Estimated by a model fitted to DFT

Formula & Space group & System & Method & Remark & Result \\
\hline
monoclinic ZrO2 & P21/c & Mg on Zr's site next to interstitial vanadium (V, which isn't a vacancy) & ML-HSE & shallow levels aren't counted & transition level below conduction band (+3/+1) 4.55 eV \\
α-quartz SiO$_2$ & P3$_2$21 & complex formed by substitutional Se on the O site and substitutional Y on the Si site (Se$_{\mathrm{O}}$–Y$_{\mathrm{Si}}$) & estimated HSE & - & binding energy (positive if they attract) (Se_O(+1) + Y_Si(+1) → Se_O–Y_Si(+2)) 3.65 eV \\
Si-I & - & complex formed by a H interstitial and a Si interstitial (H$_{\mathrm{i}}$–Si$_{\mathrm{i}}$) & ML-HSE & - & binding energy (positive if they attract) (Fermi level at the conduction band's bottom) 1.79 eV \\
diamond-cubic Ge & - & complex formed by a C interstitial and a Li interstitial (C$_{\mathrm{i}}$–Li$_{\mathrm{i}}$) & ML-predicted HSE & shallow levels aren't counted & transition level above valence band (+1/0) 0.37 eV \\
beta-Si$_3$N$_4$ & - & complex formed by substitutional Be on the Si site and substitutional Sr on the Si site (Be$_{\mathrm{Si}}$–Sr$_{\mathrm{Si}}$) & ML-HSE & - & binding energy (positive if they attract) (Be_Si(-1) + Sr_Si(+1) → Be_Si–Sr_Si(0)) 2.29 eV \\
hexagonal GaN & - & complex formed by substitutional La on the Ga site and a Mn interstitial (La$_{\mathrm{Ga}}$–Mn$_{\mathrm{i}}$) & ML-estimated HSE & shallow levels aren't counted & transition level above valence band (+2/+1) 1.63 eV \\
alpha-Al$_2$O$_3$ & R$\bar{3}$c & complex formed by substitutional Si on the Al site and a Cu interstitial (Si$_{\mathrm{Al}}$–Cu$_{\mathrm{i}}$) & estimated HSE & - & binding energy (positive if they attract) (between neutral defects) 3.42 eV \\
2H-WSe$_2$ & - & complex formed by substitutional O on the Se site and a Fe interstitial (O$_{\mathrm{Se}}$–Fe$_{\mathrm{i}}$) & estimated HSE & - & binding energy (positive if they attract) (between neutral defects) 0.13 eV \\
rhombohedral LaAlO$_3$ & - & W diffusing interstitially, 4+ charge state & ML-estimated r²SCAN & - & migration barrier 2.46 eV \\
baddeleyite-type HfO$_2$ & - & complex formed by substitutional F on the O site and substitutional Nb on the Hf site (F$_{\mathrm{O}}$–Nb$_{\mathrm{Hf}}$) & estimated HSE & - & binding energy (positive if they attract) (F_O(+1) + Nb_Hf(+1) → F_O–Nb_Hf(+2)) -0.31 eV \\
cubic C & Fd$\bar{3}$m & complex formed by substitutional Sn and substitutional Zr (Sn$_{\mathrm{C}}$–Zr$_{\mathrm{C}}$) & ML-HSE & - & binding energy (positive if they attract) (Sn_C(0) + Zr_C(+1) + h⁺ → Sn_C–Zr_C(+2)) 1.45 eV \\
wurtzite AlN & P6$_3$mc & complex formed by substitutional Se on the N site and substitutional Zr on the Al site (Se$_{\mathrm{N}}$–Zr$_{\mathrm{Al}}$) & ML-predicted HSE & shallow levels aren't counted & transition level above valence band (+1/0) 4.29 eV \\
h-BN & - & complex formed by substitutional Si on the B site and a vanadium interstitial & ML-HSE & - & binding energy (positive if they attract) (Si_B(-1) + vanadium_i(0) → Si_B–vanadium_i(-1)) 1.68 eV \\
rutile SnO$_2$ & - & complex formed by substitutional Mg on the Sn site and substitutional Na on the Sn site (Mg$_{\mathrm{Sn}}$–Na$_{\mathrm{Sn}}$) & ML-HSE & shallow levels aren't counted & transition level above valence band (-2/-3) 1.98 eV \\
SiC & P63mc & S migration by the vacancy mechanism, 4H, on Si's site, paired with a vacancy of Si, charge 0 & ML-estimated r²SCAN & - & migration barrier 5.19 eV \\
zincblende Si$_{0.5}$Ge$_{0.5}$ & - & complex formed by substitutional N on the Si site and a F interstitial (N$_{\mathrm{Si}}$–F$_{\mathrm{i}}$), ordered alloy & ML-estimated HSE & - & binding energy (positive if they attract) (N_Si(0) + F_i(+1) → N_Si–F_i(+1)) 0.66 eV \\
wurtzite BeO & P63mc & P on Be's site next to a vacancy of O & ML-predicted HSE & - & binding energy (positive if they attract) (P_Be(-1) + v_O(-1) → P_Be–v_O(-2)) 3.41 eV \\
beta-Ga2O3 & C2/m & Ge on Ga's site next to I on O's site & surrogate HSE & - & binding energy (positive if they attract) (Ge_Ga(+1) + I_O(+3) → Ge_Ga–I_O(+4)) -1.36 eV \\
hafnon (HfSiO$_4$) & - & complex formed by substitutional Ba on the Si site and substitutional Zr on the Si site (Ba$_{\mathrm{Si}}$–Zr$_{\mathrm{Si}}$) & ML-predicted HSE & - & binding energy (positive if they attract) (between neutral defects) 0.56 eV \\
rutile (TiO$_2$) & - & complex formed by substitutional As on the O site and a Na interstitial (As$_{\mathrm{O}}$–Na$_{\mathrm{i}}$) & surrogate HSE & shallow levels aren't counted & transition level above valence band (+2/0) 1.92 eV \\
CuAu-I ordered InGaAs2 & P-4m2 & Re on Ga's site next to Sr on In's site, an ordered alloy & ML-estimated HSE & - & binding energy (positive if they attract) (Re_Ga(+1) + Sr_In(-1) → Re_Ga–Sr_In(0)) 0.31 eV \\
wurtzite ZnO & P6$_3$mc & complex formed by substitutional Fe on the Zn site and a Be interstitial (Fe$_{\mathrm{Zn}}$–Be$_{\mathrm{i}}$) & surrogate HSE & shallow levels aren't counted & transition level above valence band (+3/+2) 0.56 eV \\
tetragonal GeO$_2$ & - & complex formed by substitutional Br on the O site and a Ge vacancy (Br$_{\mathrm{O}}$–V$_{\mathrm{Ge}}$) & ML-estimated HSE & shallow levels aren't counted & transition level above valence band (-1/-3) 2.14 eV \\
monoclinic Ga1 In1 O4 Zn1 & P2/m & complex formed by substitutional N on the O site and substitutional Se on the O site (N$_{\mathrm{O}}$–Se$_{\mathrm{O}}$), ordered alloy & estimated HSE & - & binding energy (positive if they attract) (Fermi level at mid-gap) 0.2 eV \\
sinoite (Si$_2$N$_2$O) & - & complex formed by substitutional Ga on the O site and a vanadium interstitial & ML-estimated HSE & shallow levels aren't counted & transition level above valence band (+3/+2) 0.77 eV \\
cubic BAs & F$\bar{4}$3m & complex formed by substitutional La on the B site and an As interstitial (La$_{\mathrm{B}}$–As$_{\mathrm{i}}$) & surrogate HSE & - & binding energy (positive if they attract) (La_B(0) + As_i(+1) → La_B–As_i(+1)) 0.46 eV \\
tetragonal SnO & - & complex formed by a Sn vacancy and a Cu interstitial (V$_{\mathrm{Sn}}$–Cu$_{\mathrm{i}}$) & ML-HSE & - & binding energy (positive if they attract) (v_Sn(-2) + Cu_i(+1) → v_Sn–Cu_i(-1)) 1.61 eV \\
cubic Y$_2$O$_3$ & - & complex formed by substitutional F on the O site and a Be interstitial (F$_{\mathrm{O}}$–Be$_{\mathrm{i}}$) & estimated HSE & shallow levels aren't counted & transition level below conduction band (+1/-1) 0.64 eV \\